Calculated results with some random noise added

InGaZnO4 (P2/m), Hf_In-W_In pair, an ordered alloy | approximate HSE06 | energy of the +3/+2 transition above the valence band top: 2.15 eV
wurtzite AlN (P63mc), Zn-on-Al substitution and C on the N sublattice side by side | approximate HSE06 | transition level above valence band (0/-1): 1.59 eV
m-ZrO2, O monovacancy next to Sc substituting for Zr | approximate HSE06 (remark: at or just beyond a band edge in HSE06) | -1/-2 ionization level above the VBM: 5.5 eV
monoclinic HfO2, N in place of one O atom next to a Cu_i interstitial | approximate HSE06 | location of ε(+4/+2) above the valence band edge: 1.07 eV
zinc-blende GaP (F-43m), complex of Cd replacing a Ga atom and a Mg atom occupying a Ga site | approximate HSE06 | ε(-1/-2) referenced to the valence band edge: 0.5 eV
diamond cubic Si, missing Si atom | approximate HSE06 (remark: the host may rearrange around v_Si(-2)) | transition level above valence band (-1/-2): 1.49 eV
α-quartz SiO2 (P3221), complex of a Ga_Si substitution and Sn replacing a Si atom | approximate HSE06 | ε(0/-1) referenced to the valence band edge: 1.62 eV
beta-Si3N4, one C atom in place of a host N atom with the Ti_Si substitutional defect as its nearest neighbour | approximate HSE06 | 0/-1 level relative to the VBM: 1.87 eV
bixbyite In2O3, N at a site normally held by O with the Ti-on-In substitution as its nearest neighbour | approximate HSE06 | transition level for +2/0 relative to the VBM: 1.57 eV
zinc-blende GaAs (F-43m), Cu on Ga's site next to interstitial Li | approximate HSE06 | ε(0/-1) referenced to the valence band edge: -0.16 eV
wurtzite BeO (P63mc), O monovacancy in the first coordination shell of Li occupying one Be site | approximate HSE06 | thermodynamic charge transition level (+1/0) from the valence band: 4.69 eV
α-Al2O3, complex of gallium at an aluminum site and a La_Al substitution | approximate HSE06 | energy of the +2/+1 transition above the valence band top: 0.59 eV
Hf0.5Zr0.5O2 in hafnia's polar orthorhombic form, with Hf and Zr in alternate (001) planes, nearest-neighbor pair of W at a Hf site and substitutional Ga on the Hf sublattice | approximate HSE06 (remark: some electrons of Ga_Hf–W_Hf(-4) may be the host's own; a level of Ga_Hf–W_Hf may be missing) | -2/-4 ionization level above the VBM: 4.71 eV
wurtzite GaN, complex of B substituting for Ga and substitutional Li on the Ga sublattice | approximate HSE06 | transition level above valence band (0/-1): 0.64 eV
zinc-blende SiGe, P-on-Si substitution and P occupying one Ge site side by side, an ordered alloy | approximate HSE06 (remark: P_Ge–P_Si(+2) can rearrange into a lower defect; P_Ge–P_Si can rearrange into a lower defect) | transition level above valence band (+2/+1): 0.86 eV
4H-SiC (P63mc), complex of substitutional Be on the Si sublattice and an O_i interstitial | approximate HSE06 (remark: Be_Si–O_i can rearrange into a lower defect) | position of the 0/-1 level above the VBM: 1.15 eV
rutile SnO2, vacant Sn site and the Nb-on-Sn substitution side by side | approximate HSE06 (remark: Nb_Sn–v_Sn(+1) can rearrange into a lower defect; the host may rearrange around Nb_Sn–v_Sn(+1); the host may rearrange around Nb_Sn–v_Sn(0); Nb_Sn–v_Sn can rearrange into a lower defect) | transition level above valence band (+1/0): 1.2 eV
diamond, B_C-Sn_C pair | approximate HSE06 | transition level above valence band (0/-1): 3.02 eV
bulk 2H-MoS2, F in place of one S atom paired with substitutional O on the S sublattice | approximate HSE06 | transition level above valence band (+1/0): 0.57 eV
rock-salt MgO, substitutional boron on the magnesium sublattice paired with a vacant oxygen site | approximate HSE06 (remark: B_Mg–v_O can rearrange into a lower defect) | position of the +3/+2 level above the VBM: 3.2 eV
bulk hexagonal BN, C on N's site | approximate HSE06 | E(+1/0) − E_VBM: -0.03 eV
diamond-cubic Ge (Fd-3m), substitutional As on the Ge sublattice paired with a S atom occupying a Ge site | approximate HSE06 (remark: at or just beyond a band edge in HSE06) | ε(+1/-1) referenced to the valence band edge: 0.86 eV
wurtzite ZnO, substitutional N on the O site as a nearest neighbour of Cu occupying one Zn site | approximate HSE06 | transition level above valence band (+3/+2): 0.52 eV
bixbyite Sc2O3, vacancy of O next to a vacancy of O | approximate HSE06 | position of the +4/+3 level above the VBM: 3.13 eV
beta-Ga2O3, N replacing an O atom paired with S on the O site | approximate HSE06 (remark: N_O–S_O(+5) may not be converged; the host may rearrange around N_O–S_O(+5)) | location of ε(+5/+3) above the valence band edge: 0.74 eV
zircon, ZrSiO4, substitutional La on the Zr site as a nearest neighbour of one P atom in place of a host Si atom | approximate HSE06 | (0/-2) level measured from the valence band maximum: 5.42 eV
cubic Y2O3 (Ia-3), one Zr atom in place of a host Y atom as a nearest neighbour of a vacant O site | approximate HSE06 | thermodynamic -1/-2 level above the valence band: 5.77 eV